# Values estimated by a neural network for possibly hypothetical materials (not first-principles results)

ML-HSE06 + SOC run on Zn0.125Mg0.875S0.875Te0.125/In0.625Al0.25Ga0.125As0.3125P0.6875 heterojunction, (001) orientation, at the in-plane lattice constant of GaAs (remark: this method failed a lab check) finished: barrier height for electrons going from the first layer to the second layer = -0.4 eV
ML-r²SCAN run on orthorhombic LiSc6Si4Au5 (Cmmm) finished: resistivity ρ at 300 K = 56 μΩ-cm
ML-HSE run on orthorhombic GaDyBaO4 (P212121) finished: optical dielectric constant = 3.7
ML-r²SCAN run on a-Al2O3 with a crystalline ZrLa metal gate (remark: a learned potential made the glass) finished: work of adhesion Wad for rigid separation = 3.5 J m⁻²
ML-r²SCAN run on orthorhombic InTi2MgSi2 (101) (Fmm2) finished: surface formation energy = 1.3 J m⁻²
ML-r2SCAN+rVV10 with HSE06 band edges run on CuInSe2 (110) (I-42d)/NiO (100) (Fm-3m) heterojunction finished: barrier height for holes going from the film to the substrate = 1.0 eV
ML-r²SCAN run on BaB2O4 (Pbcn), temperature: 300 finished: direction-averaged phonon thermal conductivity of the isotopically pure crystal at room temperature from the Boltzmann transport equation with r2SCAN = 3.2 W m⁻¹ K⁻¹
ML-r²SCAN run on tetragonal K4Ge5F22 (P4122) finished: optical dielectric constant = 2.0
ML-HSE06 on a learned potential's paths run on cubic CdZn3Te4 (P-43m), diffusion of interstitial Zn, ion charge: 2, path: the easiest finished: migration energy = 0.6 eV
ML-r²SCAN run on monoclinic Ta5Ge3Ga (001) (C2/m) finished: surface formation energy = 1.8 J m⁻²
ML-r²SCAN run on tetragonal Ru16Sn16HfLa7 (P4/nmm) finished: Drude plasma frequency = 2.3 eV
ML-r2SCAN+rVV10 with HSE06 band edges run on film of V3Ge (110) (Pm-3n) on CaHI (001) (P4/nmm) (remark: this method failed a lab check) finished: n-SBH = 0.6 eV
ML-r2SCAN with HSE06 band edges run on La3Sn7/AlGaN2 (000-1) (remark: this method failed a lab check) finished: n-SBH = 2.4 eV
ML-r²SCAN run on triclinic Np3Rb6KCs2O15 (P-1) finished: effective mass of a hole (m*h) = 7 m0
ML-r²SCAN run on orthorhombic InNb2C (Cmcm) finished: elastic shear modulus = 88 GPa
ML-r2SCAN+rVV10 run on monoclinic Sr5SeO4 (C2/m) finished: effective mass of a hole (m*h) = 1.2 m0
ML-r²SCAN run on Al (P63/mmc), dilute Ni solute finished: solution enthalpy referenced to the pure solute element = -0.8 eV
ML-r2SCAN with hybrid band edges run on a-Si0.8Zr0.2O2 on a 4H-SiC substrate (remark: a learned potential made the glass; this method failed a lab check) finished: barrier height for electrons going from the semiconductor to the insulator = 2.4 eV
ML-r²SCAN run on monoclinic WLa2O6 (P2/c), W and La on each other's sites, charge: 0 finished: formation energy of a pair of neighbouring anti-site defects = 3.6 eV
ML-r²SCAN run on Pd impurity in Mo at T = 650 K finished: Gibbs free energy of grain boundary segregation = -1.2 eV
ML-r²SCAN run on monoclinic Ag4Gd4Rb2Te9 (C2/m), T = 300 K finished: lattice contribution to thermal conductivity in the isotopically pure limit = 0.6 W m⁻¹ K⁻¹
ML-r²SCAN run on orthorhombic Y4SrTe6 (130) (Cmcm) finished: surface formation energy = 0.4 J m⁻²
ML-r²SCAN run on amorphous Sn63Zn26Mg11 oxide (remark: a learned potential made the glass) finished: εs = 14
ML-r2SCAN+rVV10 with HSE06 band edges run on TiAl(101) on PbF2(110) (fluorite structure) finished: n-SBH = 2.0 eV
ML-r²SCAN run on Sc11Rh4Ga9 (Cmmm) finished: elastic shear modulus = 51 GPa
ML-r2SCAN+rVV10 run on (CaO)0.56(SiO2)0.44 glass (remark: a learned potential made the glass) finished: E_form = -3.2 eV/atom
ML-HSE run on Cs5HI4 (P4/m) finished: predicted band-gap energy = 4.0 eV
ML-r2SCAN+rVV10 run on hexagonal HfGeF8 (P6222) finished: effective mass of a hole (m*h) = 13 m0
ML-r²SCAN run on glassy Co54Nb21Ta6B19 (at.%) (remark: a learned potential made the glass) finished: density = 9.2 g cm⁻³
ML-r2SCAN+rVV10 with HSE06 band edges run on Ca4Sb2O (001) (I4/mmm)/SrMg2Bi2 (0001) (P-3m1) heterojunction, coincidence cell 2 finished: barrier height for holes going from the film to the substrate = -0.8 eV
ML-r²SCAN run on Ti (Pm-3n), dilute Ta solute finished: solution enthalpy referenced to the pure solute element = 0.3 eV
ML-r²SCAN run on Pd (Fm-3m), dilute Al solute finished: solution enthalpy referenced to the pure solute element = -2.7 eV